Estimated by a model fitted to DFT

[surrogate HSE06] ceria (CeO₂), nearest-neighbor Sc(Ce)–Zn(Ce) pair: binding energy (positive if they attract) (between neutral defects) = 1.01 eV
[ML-estimated HSE06] cubic CaF₂, nearest-neighbor Mg(Ca)–Beᵢ pair: binding energy (positive if they attract) (Mg_Ca(0) + Be_i(+2) → Mg_Ca–Be_i(+2)) = 0.53 eV
[estimated HSE06] zinc-blende GaAs, nearest-neighbor Y(Ga)–Vac(Ga) pair: binding energy (positive if they attract) (Y_Ga(0) + v_Ga(-3) → Y_Ga–v_Ga(-3)) = 0.32 eV
[ML-predicted HSE06] diamond-cubic Ge (Fd3̄m, no. 227), nearest-neighbor Bi(Ge)–N(Ge) pair: binding energy (positive if they attract) (Bi_Ge(+1) + N_Ge(-1) → Bi_Ge–N_Ge(0)) = 1.32 eV
[estimated HSE06] tetragonal SrTiO3 (I4/mcm), Si on Ti's site next to interstitial vanadium (V, which isn't a vacancy) (remark: shallow levels aren't counted): transition level above valence band (+1/0) = 3.03 eV
[ML-predicted HSE06] wurtzite GaN, nearest-neighbor K(Ga)–Liᵢ pair: binding energy (positive if they attract) (between neutral defects) = 3.08 eV
[surrogate HSE06] beta-Si₃N₄, nearest-neighbor B(Si)–Y(Si) pair: binding energy (positive if they attract) (B_Si(0) + Y_Si(0) → B_Si–Y_Si(0)) = 1.32 eV
[ML-estimated r²SCAN] zinc-blende ZnS (F4̄3m, no. 216), Tiᵢ migration, net charge 0: migration barrier = 1.12 eV
[ML-r²SCAN] bixbyite Sc₂O₃ (Ia3̄, no. 206), diffusion of Sc-site Ca via Sc vacancies, net charge -4: migration barrier = 2.59 eV
[ML-HSE06] α-Al₂O₃ (R3̄c, no. 167), nearest-neighbor As(Al)–Mg(Al) pair: binding energy (positive if they attract) (Fermi level at mid-gap) = 0.58 eV
[ML-estimated HSE06] wurtzite ZnO (P63mc), Cl on O's site next to Mo on Zn's site (remark: shallow levels aren't counted): transition level below conduction band (+3/+2) = 1.29 eV
[ML-estimated HSE06] 2H-AlN, nearest-neighbor Cl(N)–Sn(Al) pair: binding energy (positive if they attract) (between neutral defects) = 2.24 eV
[ML-predicted HSE06] ferroelectric orthorhombic HfO₂, nearest-neighbor O(Hf)–Zr(Hf) pair: binding energy (positive if they attract) (between neutral defects) = 0.17 eV
[ML-r²SCAN] zinc-blende BN (F4̄3m, no. 216), Geᵢ migration, net charge 0: migration barrier = 2.1 eV
[surrogate HSE06] zinc-blende SiGe, nearest-neighbor N(Si)–P(Si) pair, long-range-ordered alloy: binding energy (positive if they attract) (Fermi level at mid-gap) = 0.38 eV
[surrogate r²SCAN] rhombohedral YOF (R3̄m, no. 166), Siᵢ migration, net charge +4: migration barrier = 2.24 eV
[estimated r²SCAN] tetragonal ZrO₂ (P4₂/nmc, no. 137), diffusion of Zr-site Si via Zr vacancies, net charge -4: migration barrier = 3.02 eV
[ML-predicted HSE06] diamond-cubic C (Fd3̄m, no. 227), diffusion of C-site S via C vacancies, singly positive: migration barrier = 7.86 eV
[ML-estimated HSE06] rutile TiO₂, nearest-neighbor Se(O)–Si(Ti) pair: binding energy (positive if they attract) (Se_O(+4) + Si_Ti(0) → Se_O–Si_Ti(+4)) = 0.71 eV
[ML-predicted HSE06] α-quartz SiO₂, nearest-neighbor Al(Si)–Na(Si) pair (remark: shallow levels aren't counted): transition level above valence band (-2/-3) = 4.38 eV
[ML-HSE06] 2H-MoS₂, nearest-neighbor Al(Mo)–Ge(Mo) pair (remark: shallow levels aren't counted): transition level above valence band (-2/-3) = 0.87 eV
[estimated HSE06] 4H-SiC (P6₃mc, no. 186), nearest-neighbor Li(C)–Feᵢ pair: binding energy (positive if they attract) (Li_C(-1) + Fe_i(+1) → Li_C–Fe_i(0)) = 2.54 eV
[ML-predicted HSE06] zinc-blende GaSb (F-43m), B on Ga's site next to F on Sb's site (remark: shallow levels aren't counted): transition level above valence band (+2/+1) = 0.25 eV
[surrogate r²SCAN] orthorhombic Si₂N₂O (Cmc2₁, no. 36), Snᵢ migration, net charge 0: migration barrier = 0.82 eV
[estimated r²SCAN] zinc-blende ZnSe (F4̄3m, no. 216), Scᵢ migration, triply positive: migration barrier = 1.31 eV
[ML-estimated HSE06] rutile SnO₂ (P4₂/mnm, no. 136), nearest-neighbor Ti(Sn)–Vac(O) pair: binding energy (positive if they attract) (Ti_Sn(0) + v_O(+1) → Ti_Sn–v_O(+1)) = 0.26 eV
[estimated r²SCAN] zinc-blende ZnTe (F4̄3m, no. 216), Hfᵢ migration, net charge 0: migration barrier = 1.36 eV
[ML-HSE06] c-In₂O₃, nearest-neighbor S(O)–Vac(O) pair: binding energy (positive if they attract) (between neutral defects) = 0.46 eV
[ML-estimated HSE06] zircon-type HfSiO₄ (I4₁/amd, no. 141), Coᵢ migration, triply positive: migration barrier = 0.84 eV
[ML-estimated r²SCAN] TaN (P-6m2), P migration by the vacancy mechanism, WC-type, on Ta's site, paired with a vacancy of Ta: migration barrier = 3.9 eV
[ML-HSE06] argutite (GeO₂), nearest-neighbor Mnᵢ–Niᵢ pair: binding energy (positive if they attract) (Mn_i(+1) + Ni_i(0) → Mn_i–Ni_i(+1)) = 0.84 eV
[estimated HSE06] MgO (Fm-3m), As on O's site next to Lu on Mg's site: binding energy (positive if they attract) (As_O(+3) + Lu_Mg(+1) → As_O–Lu_Mg(+4)) = -1.13 eV